To the reader: each result here is what a machine-learned model estimates the named functional would give, not a calculation or measurement. Some random noise has been added.

Surrogate HSE06 hybrid DFT pairing energy (positive if bound) for neutral pair from neutral constituents for the Co-W pair (Co_Ga–W_Ga) in GaSb: about -0.13 eV.
Surrogate r²SCAN+rVV10 puts the relaxed film-substrate work of separation for Au (001) in contact with SiO₂ (110) (rutile structure) across an interface containing hydrogen impurities at 9.5e14 cm⁻² (remark: this method failed a lab check: a work of adhesion's change between two substrates) at about 0.3 J m-2.
For Pt (111) deposited over sulfur at a dose of 4.2e14 cm^-2 on Ni₂B (101) (CuAl2 type) (remark: not checked against measurements), surrogate r2SCAN meta-GGA gives the relaxed film-substrate work of separation as 1.6 J m-2.
The value we adopt for the surrogate r2SCAN meta-GGA work of separation (relaxed, with the impurity staying on whichever surface gives the lower energy) of an overlayer of Fe (110) on SrF₂ (111) (fluorite type) with boron impurities at 7.0e14 cm⁻² at the buried interface (remark: not checked against measurements) is 0.49 J m-2.
Next is a La–H defect pair (La(Zn)–H(Te)) in ZnTe, where surrogate HSE06 hybrid DFT puts the binding energy (positive if bound) for neutral pair from neutral constituents at 1.5 eV.
Modelling a layer of Ag (111) on a substrate of Al-terminated Ti₂AlC (0001) (211 MAX type) with chlorine at 0.56 monolayer coverage sandwiched between them (remark: this method has passed no lab check, and failed one on pairs that react) with surrogate r²SCAN+rVV10, one finds that the work of adhesion (energy per area to part the interface into relaxed surfaces, leaving the impurity where the energy is lower) is 0.67 J m-2.
With the surrogate r2SCAN meta-GGA functional, the best-site segregation energy for zirconium at an interstitial site at the Si (100) face beneath a layer of Cd (hcp) (remark: an idealized interface) works out to -1.5 eV.
Property: interfacial segregation energy; system: the Ni₃Sb/Si (100) heterointerface hosting an extra zirconium atom between lattice sites (remark: an idealized interface); surrogate r2SCAN meta-GGA value: -2.4 eV.
Modelling Ni on Si's site next to interstitial Sc in diamond cubic Si (Fd-3m) with surrogate HSE06 hybrid DFT, one finds that the Eb (neutral pair from neutral constituents, positive if bound) is about 2.20 eV.
Density functional theory with surrogate r2SCAN meta-GGA puts the work of separation for the Cu (001)/SnO₂ (110) (rutile type) interface after the addition of 2/3 ML of carbon (remark: not checked against measurements) at about 0.0 J m-2.
Surrogate r2SCAN meta-GGA predicts the interfacial segregation energy for the Mo_i defect where amorphous ErLaO₃ meets Si (100) (remark: an idealized interface; a learned potential made the glass) to be -3.30 eV.
When a nearest-neighbor Pt_i–Sc_Ga pair in zinc-blende gallium antimonide is treated with surrogate HSE06 hybrid DFT, the Eb for neutral pair from neutral constituents (energy released on pairing) is 1.8 eV.
